Estimates for ideal, clean interfaces

Compound & Theory & Remark & Work of separation [J/m^2] \\
\hline
YRh$_2$(100) deposited on Hf$_3$Te$_2$(001) & estimated r2SCAN+rVV10 & - & 1.6 \\
P63/mmc AuSn(0001) on Pm-3m PrHg(100) & estimated r2SCAN+rVV10 & - & 3 \\
ZrB$_{12}$(111) deposited on RbN$_3$(001) & estimated r2SCAN+rVV10 & this method failed a lab check: work of separation & 1.6 \\
monoclinic MoO$_2$(010) deposited on YPt$_3$(111) & estimated r2SCAN+rVV10 & - & 2.1 \\
Fm-3m Pd(111) on R-3m KTbS2(0001) & estimated r2SCAN+rVV10 & this method failed a lab check: work of separation & 0.5 \\
Rh$_2$P(111) deposited on KErS$_2$(0001) & estimated r2SCAN+rVV10 & this method failed a lab check: work of separation & 0.5 \\
4H SiC(11-20) deposited on ferroelectric orthorhombic ZrO$_2$(100) & estimated r2SCAN+rVV10 & - & 3.6 \\
W$_2$B(101) deposited on BaSiN$_2$(010) & estimated r2SCAN+rVV10 & this method failed a lab check: work of separation & 0.8 \\
YRh$_2$(110) deposited on CaZn$_2$P$_2$(0001) & estimated r2SCAN+rVV10 & this method failed a lab check: work of separation & 2.3 \\
TaN(10-11) (P-62m) deposited on BiGaO$_3$(001) & estimated r2SCAN+rVV10 & this method failed a lab check: work of separation & 1.8 \\
Ru$_7$B$_3$(10-10) deposited on bcc W(111) & estimated r2SCAN+rVV10 & - & 6 \\
RbLuO$_2$(10-14) deposited on trigonal SiO$_2$(10-11) & estimated r2SCAN+rVV10 & - & 1.5 \\